# A fitted model's guesses for possibly hypothetical materials

formula & theory & remark & electron barrier [eV] \\
\hline
Hf2Ga3/InP (100) metal-semiconductor junction & ML-r²SCAN with HSE06 band edges & this method failed a lab check & 0.36 \\
CuAl2/CdTe (001) metal-semiconductor junction & ML-r²SCAN with HSE06 band edges & this method failed a lab check & 0.23 \\
MgCu2/Ga2AsSb (110) metal-semiconductor junction & ML-r²SCAN with HSE06 band edges & this method failed a lab check & 0.08 \\
ZrPt3/AlGaN2 (0001) metal-semiconductor junction & ML-r²SCAN with HSE06 band edges & this method failed a lab check & 2.09 \\